- Ir(111) on BaSO4(001) (baryte structure): ML-r2SCAN+rVV10 with HSE06 band edges electron injection barrier 4.75 eV
- TiAl(101) on SnO2(110) (rutile structure): ML-r2SCAN+rVV10 with HSE06 band edges electron injection barrier -0.51 eV
- ZnO(11−20)/Cr(110) interface: ML-r2SCAN+rVV10 with HSE06 band edges electron injection barrier -0.31 eV
- Cu(111) on BaO(001) (rock salt structure): ML-r2SCAN+rVV10 with HSE06 band edges electron injection barrier 1.69 eV
- BaF₂(110)/Mo(110) interface: ML-r2SCAN+rVV10 with HSE06 band edges electron injection barrier 2.81 eV
- Ta(110) on SnO2(110) (rutile structure): ML-r2SCAN+rVV10 with HSE06 band edges electron injection barrier -0.49 eV
- ZrO2-terminated BaZrO₃(001)/RuAl(110) interface: ML-r2SCAN+rVV10 with HSE06 band edges electron injection barrier 1.72 eV
- Au(001) on LaScO3(001) (orthorhombic perovskite structure): ML-r2SCAN+rVV10 with HSE06 band edges electron injection barrier 3.17 eV
- Sn(100) on ZrO2(101) (tetragonal zirconia structure): ML-r2SCAN+rVV10 with HSE06 band edges electron injection barrier 1.46 eV
- Al3Sc(111) on KCl(110) (rock salt structure): ML-r2SCAN+rVV10 with HSE06 band edges electron injection barrier 2.35 eV
- CaO(001)/Bi(0001) interface: ML-r2SCAN+rVV10 with HSE06 band edges electron injection barrier 3.65 eV
- NiAl(110) on BaO(001) (rock salt structure): ML-r2SCAN+rVV10 with HSE06 band edges electron injection barrier 0.83 eV
- Ir(001) on Y2Si2O7(110) (thortveitite structure): ML-r2SCAN+rVV10 with HSE06 band edges electron injection barrier 2.89 eV
- BaO-terminated BaZrO₃(001)/Ni(111) interface: ML-r2SCAN+rVV10 with HSE06 band edges electron injection barrier 1.82 eV
- CaWO₄(112)/Pd(001) interface: ML-r2SCAN+rVV10 with HSE06 band edges electron injection barrier 1.91 eV
- La-terminated La₂SiO₅(010)/Pb(001) interface: ML-r2SCAN+rVV10 with HSE06 band edges electron injection barrier 2.48 eV
- Al3Sc(111) on Hf-ended SrHfO3(010) (orthorhombic perovskite structure): ML-r2SCAN+rVV10 with HSE06 band edges electron injection barrier 1.88 eV
- MgO(110)/Fe(110) interface: ML-r2SCAN+rVV10 with HSE06 band edges electron injection barrier 2.78 eV
- quartz-type SiO₂(0001)/Sc(0001) interface: ML-r2SCAN+rVV10 with HSE06 band edges electron injection barrier 1.47 eV
- AlF₃(11−20)/CuAu(101) interface: ML-r2SCAN+rVV10 with HSE06 band edges electron injection barrier 1.93 eV
- LaAlO₃(10−14)/Rh(001) interface: ML-r2SCAN+rVV10 with HSE06 band edges electron injection barrier 2.05 eV
- Cu3Au(111) on SrHfO3(001) (orthorhombic perovskite structure): ML-r2SCAN+rVV10 with HSE06 band edges electron injection barrier 2.31 eV
- NaF(110)/Zn(0001) interface: ML-r2SCAN+rVV10 with HSE06 band edges electron injection barrier 3.15 eV
- LiGaO₂(010)/Ta(110) interface: ML-r2SCAN+rVV10 with HSE06 band edges electron injection barrier 0.88 eV